Estimates, from a fitted model

Columns: ML-estimated bulk modulus [GPa]; ML-estimated melting point [K]
gadolinium manganese bromide GdMn2Br5 is 23.7 970
thallium yttrium sulfide TlYS2 is 48.5 1600
F7NaNiZn2 is 81 1200
ScCdIr is 127 1600
Ba1 C2 O6 Rb2 is 35.0 1100
Ge1 La1 Pd1 [I4_1md, No. 109] is 107 1600
Cs2 O4 Te1 is 23.3 1000
Al1 Si1 W1 is 194 2000